Estimated by a model fitted to DFT

When strontium in place of one zirconium atom beside cadmium substituting for zirconium in monoclinic ZrO2 is calculated with ML-HSE06 (remark: shallow levels aren't counted), the (0/-1) level measured from the valence band maximum is 1.06 eV.
We ran estimated HSE06 on a single Sn atom replacing Hf next to the C-on-Hf substitution in monoclinic HfO2 (P21/c) (remark: shallow levels aren't counted) and found that its ε(0/-2) referenced to the valence band edge is 4.05 eV.
When vanadium at an interstitial site next to niobium substituting for zinc in zinc-blende ZnTe is calculated with ML-HSE06 (remark: shallow levels aren't counted), the transition level above valence band (0/-1) is 2.06 eV.
We ran ML-estimated HSE06 on the C_Al-Si_Al complex in wurtzite AlN (P63mc) (remark: shallow levels aren't counted) and found that its location of ε(+2/+1) above the valence band edge is 3.39 eV.